# Surrogate-model predictions for possibly hypothetical materials

ML-DFT-r2SCAN run on YRh2Al10 (#63) finished: modulus of rigidity (G) = 76 GPa
ML-DFT-r2SCAN run on a-HfSiO4/Ag3Pt interface (remark: a learned potential made the glass; this method failed a lab check) finished: effective work function (EWF) = 4.38 eV
ML-r2SCAN+rVV10 run on TiSe2(0001) [P-3m1]/ZrO2(100) [P4_2/nmc] stack (remark: this method failed a lab check) finished: interfacial work of separation = 0.48 J m-2
ML-DD-RSH-CAM run on Sr2Al2Ge2Bi2S5 (#3), sulfur vacancy (remark: further charges may be stable) finished: (0/-) CTL above the VBM = 1.14 eV
ML-DFT-r2SCAN run on amorphous Ta-doped Bi2O3 (4 cation % Ta) (remark: a learned potential made the glass) finished: DC dielectric constant = 26.3
an ML model of a dielectric-dependent hybrid + spin-orbit coupling run on β-Al0.25In0.5Ga1.25O3/β-(In0.125Ga0.875)2O3 heterojunction, pseudomorphic on β-Ga2O3(−201) (remark: this method failed a lab check) finished: ΔE_c (second layer relative to the first layer) = 0.00 eV
ML-r2SCAN+U run on (010) AuVMoO7 surface (#2), from the bulk band edges finished: IP = 8.11 eV
ML-RPBE run on (100) Ba4In2C surface (#141) finished: RPBE-calculated adsorption energy E_ads for CO = -1.01 eV